Machine-learning estimates, not calculations

{"compound": "hexagonal ZrB2 (0001) on an orthorhombic CaAg (001) substrate", "method": "ML-r2SCAN+rVV10", "separation work [J/m²]": 2.89}
{"compound": "orthorhombic YGe (111) on a rhombohedral Ni3C (01-12) substrate", "method": "ML-r2SCAN+rVV10", "separation work [J/m²]": 3.29}
{"compound": "P63/mmc Ti(10-11) on Pm-3n Mo3Ge(111)", "method": "ML-r2SCAN+rVV10", "separation work [J/m²]": 4.9}
{"compound": "Fm-3m Al(111) on P-31m Ta2N(0001)", "method": "ML-r2SCAN+rVV10", "separation work [J/m²]": 4.31}
{"compound": "monoclinic TaSe3 (10-2) on a trigonal Ti2O (01-11) substrate", "method": "ML-r2SCAN+rVV10", "separation work [J/m²]": 1.89}
{"compound": "tetragonal Ni3P (101) on a hexagonal Hf (0001) substrate", "method": "ML-r2SCAN+rVV10", "separation work [J/m²]": 4.7}
{"compound": "P-62m TaN(10-11) on Pm-3n Nb3Ge(100)", "method": "ML-r2SCAN+rVV10", "separation work [J/m²]": 3.84}
{"compound": "Fm-3m Al(110) on I4/mmm SrGa4(112)", "method": "ML-r2SCAN+rVV10", "separation work [J/m²]": 1.33}
{"compound": "cubic TiRu (100) on a rhombohedral Ti5Al2C3 (0001) substrate", "method": "ML-r2SCAN+rVV10", "separation work [J/m²]": 4.98}
{"compound": "cubic SrMg (100) on an orthorhombic PbZrO3 (001) substrate", "method": "ML-r2SCAN+rVV10", "remark": "this method failed a lab check: work of separation", "separation work [J/m²]": 2.05}
{"compound": "hexagonal Zr (0001) on a rhombohedral ZnCO3 (10-14) substrate", "method": "ML-r2SCAN+rVV10", "remark": "this method failed a lab check: work of separation", "separation work [J/m²]": 1.81}
{"compound": "I41/amd ScVO4(101) on F-43m InSb(110)", "method": "ML-r2SCAN+rVV10", "separation work [J/m²]": 0.46}
{"compound": "Fm-3m NdS(100) on P43212 ZnP2(001)", "method": "ML-r2SCAN+rVV10", "remark": "this method failed a lab check: work of separation", "separation work [J/m²]": 0.84}
{"compound": "cubic BeTe (110) on a tetragonal CuAlSe2 (110) substrate", "method": "ML-r2SCAN+rVV10", "separation work [J/m²]": 1.18}
{"compound": "tetragonal WSi2 (001) on an orthorhombic RuAs2 (101) substrate", "method": "ML-r2SCAN+rVV10", "remark": "this method failed a lab check: work of separation", "separation work [J/m²]": 3.16}
{"compound": "Cmc21 WP2(111) on Fm-3m Mg2Si(111)", "method": "ML-r2SCAN+rVV10", "remark": "this method failed a lab check: work of separation", "separation work [J/m²]": 1.45}